Surrogate-model predictions

- La2TiO5(001) (Pnma) grown on K2Te(110) (Fm-3m): surrogate r2SCAN+rVV10 work of separation 0.86 J/m^2
- Im-3m Na(100) on P63mc AlN(10-10): surrogate r2SCAN+rVV10 (remark: this method failed a lab check: work of separation) work of separation 0.98 J/m^2
- Ca3VN3(100) (Cmcm) grown on CuBS2(101) (I-42d): surrogate r2SCAN+rVV10 work of separation 1.41 J/m^2
- Zr5Ge3(10-10) (P63/mcm) grown on YNiSb(110) (F-43m): surrogate r2SCAN+rVV10 (remark: this method failed a lab check: work of separation) work of separation 2.78 J/m^2